README: all listed values are machine-learned estimates of what the stated method would give and should not be cited as calculations or measurements. Some random noise has been added.

Entry for interstitial Cr attached to the P2V complex in germanium: estimated HSE06 attachment energy (one extra neutral interstitial joining a neutral cluster, positive if bound) = 3.3 eV.
Turning to Si containing a single Ni interstitial attached to a dopant-vacancy complex of composition Se3V, the estimated HSE06 trapping energy (energy released when the neutral cluster binds one more neutral interstitial) amounts to 1.20 eV.
In this work, the pair binding energy (energy of the isolated neutral defects minus that of the neutral pair) for Ni substituting for Ge immediately neighbouring interstitial Fe in SiGe at the estimated HSE06 level is 1.7 eV.
The table lists the estimated HSE06 overall cluster binding energy (all species neutral, positive when more stable than the fully separated parts) for the PAsV cluster in germanium as 3.24 eV.
For the incremental binding energy (separate cluster and interstitial minus the combined complex, all neutral) for the complex formed when one Mo atom in an interstitial position joins a complex of one vacancy and four Be on adjoining lattice sites in silicon, the estimated HSE06 value is 2.5 eV.
Checked the estimated HSE06 interstitial trapping energy for silicon containing interstitial S attached to a vacancy whose nearest neighbours include three Sb (remark: all defects neutral) and got 2.0 eV.
Q: What is the estimated HSE06 association energy (energy released on pairing, with all species neutral) for the Mo interstitial next to Au on the Ge sublattice in Ge (Fd-3m)? A: 1.5 eV.
Estimated HSE06 puts the interstitial trapping energy for the complex formed when a single Ru interstitial joins a cluster of one Te substituted next to a vacancy in Ge (Fd-3m) (remark: all defects neutral) at 3.27 eV.
With exchange and correlation described by estimated HSE06, the total complex binding energy (summed formation energies of the neutral constituents minus that of the neutral cluster) for a complex of one vacancy and two C and two B on adjoining lattice sites in Ge (Fd-3m) is 0.5 eV.
Estimated HSE06 predicts the total vacancy-dopant binding energy for a vacancy whose nearest neighbours include one Be and one Sn in germanium (remark: all defects neutral) to be about 1.4 eV.
Property: pair binding energy (energy of the isolated neutral defects minus that of the neutral pair); system: a single Ag interstitial next to the Ag interstitial in Ge; estimated HSE06 value: about 0.8 eV.
